In place of calculations or measurements, all entries below give a machine-learned model's estimate of what the named method would yield. Some random noise has been added.

For the interfacial segregation energy (energy at the preferred interface site, taking the semiconductor interior as zero) of Zn on the Ge sublattice at the junction of Gd3Si5 and Ge(111) (remark: an idealized interface), ML-estimated r2SCAN yields -0.9 eV.
In ML-estimated HSE06, the binding energy (drop in energy from two distant neutral defects to one neutral pair) associated with the Nb interstitial taken up by a single Cu vacancy in Cu2O is about 2.4 eV.
For reference, the ML-estimated HSE06 pair binding energy for the Cl interstitial paired with an extra F atom between lattice sites at nearest-neighbour distance in germanium (remark: all defects neutral) is about 0.6 eV.
We report the ML-estimated r2SCAN relaxed separation energy per unit area for the Pd(001)-on-wurtzite-type ZnO(10-10) interface carrying 1.2e15 H atoms per square centimetre (remark: not checked against measurements) as 1.2 J/m².
Entry for a single As4V defect in Ge (Fd-3m): ML-estimated HSE06 total complex binding energy (summed formation energies of the neutral constituents minus that of the neutral cluster) = 6.5 eV.
With ML-estimated r2SCAN, the work of separation (relaxed, with the impurity staying on whichever surface gives the lower energy) for the Al(111)/N-ended Ti3AlN(001) (antiperovskite structure) interface after the addition of F at an areal density of 12.5 nm^-2 (remark: not checked against measurements) is 0.7 J/m2.
In this work, the pair binding energy (neutral charge states, negative if unbound) for Ge with a substitutional Cl atom sitting right next to the Ge monovacancy at the ML-estimated HSE06 level is 1.9 eV.
With ML-estimated HSE06, the total binding energy (neutral cluster relative to all its separate neutral parts, positive if bound) for the Be2Bi2V cluster in Si (Fd-3m) is about 7.25 eV.
Question: For a pair of adjacent defects in SiO2 (P3221) comprising the N-on-O substitution and Mg on the Si sublattice, what is the binding energy (neutral pair relative to its separate neutral parts, positive if bound) in ML-estimated HSE06? Answer: 1.86 eV.
Question: For an extra vanadium atom between lattice sites next to the Co_Cu substitutional defect in Cu2O (Pn-3m) (remark: all defects neutral), what is the defect-pair binding energy in ML-estimated HSE06? Answer: 1.11 eV.
Modelling one Ag atom in an interstitial position held at a vacancy decorated with two Se on adjacent substitutional sites in Si (Fd-3m) (remark: all defects neutral) with ML-estimated HSE06, one finds that the interstitial trapping energy is about 3.4 eV.
Within ML-estimated HSE06, the total vacancy-dopant binding energy for a vacancy decorated with two Zn and one Be on adjacent substitutional sites in Si (Fd-3m) (remark: all defects neutral) comes to 5.31 eV.
For the first-neighbour pair formed by the Co interstitial and a single Pd interstitial in bulk hexagonal BN (remark: all defects neutral), ML-estimated HSE06 gives the defect-defect binding energy as about 2.6 eV.
For the neutral complex binding energy for a defect pair in SiGe, ordered as zinc blende (the real alloy is random) with interstitial Sc next to an interstitial Zr atom, the ML-estimated HSE06 value is 1.1 eV.
Using ML-estimated HSE06, we find that the neutral binding energy (referenced to the two isolated neutral defects, positive if pairing is favoured) for interstitial N as a nearest neighbour of substitutional Y on the Hf site in hafnon, HfSiO4 is about 1.6 eV.
Within the ML-estimated HSE06 approximation, the vacancy-dopant cluster binding energy (amount by which the neutral cluster lies below all its isolated neutral parts) for the vacancy-centred BBe3V cluster in Si (Fd-3m) takes the value 5.45 eV.
